Surrogate-model predictions

| formula | method | remark | result |
|---|---|---|---|
| Cu(110) on FeSe₂(001) | ML-predicted r2SCAN+rVV10 | this method failed a lab check: work of separation | separation work 1.88 J/m² |
| ZnSb(001) on ZnCl₂(100) | ML-predicted r2SCAN+rVV10 | - | separation work 0.67 J/m² |
| TaN(10-10) [P-6m2] on InI(111) | ML-predicted r2SCAN+rVV10 | this method failed a lab check: work of separation | separation work 0.42 J/m² |
| Er₂O₂Se(01-11) on MgCl₂(0001) | ML-predicted r2SCAN+rVV10 | - | separation work 0.23 J/m² |
| Pm-3m LaMg(111) on P63/m Si3N4(10-10) | ML-predicted r2SCAN+rVV10 | this method failed a lab check: work of separation | separation work 2.87 J/m² |
| ScTe(10-10) on ZrPtGe(001) | ML-predicted r2SCAN+rVV10 | - | separation work 1.56 J/m² |
| Ni₃Si(100) on CsPbF₃(100) | ML-predicted r2SCAN+rVV10 | this method failed a lab check: work of separation | separation work 0.87 J/m² |
| NiGe(001) on TmMg(110) | ML-predicted r2SCAN+rVV10 | - | separation work 2.99 J/m² |
| CuAu₃(111) on Cu₂GeTe₃(121) | ML-predicted r2SCAN+rVV10 | - | separation work 1.14 J/m² |
| Sn(100) on CaNb₂O₆(100) | ML-predicted r2SCAN+rVV10 | this method failed a lab check: work of separation | separation work 0.34 J/m² |
| ScAuSn(110) on Er₂O₂Se(01-11) | ML-predicted r2SCAN+rVV10 | - | separation work 1.19 J/m² |
| Mg₂Si(110) on RbCl(100) | ML-predicted r2SCAN+rVV10 | - | separation work 0.28 J/m² |
| Cu₁₅Si₄(100) on Ti₅Si₄(001) | ML-predicted r2SCAN+rVV10 | - | separation work 3.57 J/m² |
| Pb(110) on Cu₆Sn₅(100) | ML-predicted r2SCAN+rVV10 | - | separation work 1.34 J/m² |
| V(110)/C-terminated Ti₃AlC(001) interface | ML-predicted r2SCAN+rVV10 | this method has passed no lab check, and failed one on pairs that react | ideal work of separation (W_sep) 4.32 J/m² |
| HfTe₂(0001) on Ag₂GeS₃(110) | ML-predicted r2SCAN+rVV10 | this method failed a lab check: work of separation | separation work 0.25 J/m² |
| YSe(100) on CaIn₂P₂(0001) | ML-predicted r2SCAN+rVV10 | this method failed a lab check: work of separation | separation work 1.33 J/m² |
| CdCN₂(01-12) on CaMoO₄(001) | ML-predicted r2SCAN+rVV10 | - | separation work 0.57 J/m² |
| SrTiO₃(110) on CaZrO₃(001) | ML-predicted r2SCAN+rVV10 | - | separation work 2.73 J/m² |
| Y(0001)/Li-terminated LiAlO₂(101) interface | ML-predicted r2SCAN+rVV10 | this method failed a lab check: a work of adhesion's change between two substrates | ideal work of separation (W_sep) 1 J/m² |
| Cu₂SiSe₃(010) on Cu₃NbS₄(110) | ML-predicted r2SCAN+rVV10 | - | separation work 0.74 J/m² |
| Fm-3m LaSb(100) on R-3m HgIn(11-20) | ML-predicted r2SCAN+rVV10 | - | separation work 0.91 J/m² |
| NbSe₂(0001) on SrNb₄O₆(001) | ML-predicted r2SCAN+rVV10 | - | separation work 1.49 J/m² |
| R-3m Bi(01-12) on R-3m Ba3V2O8(0001) | ML-predicted r2SCAN+rVV10 | this method failed a lab check: work of separation | separation work 0.28 J/m² |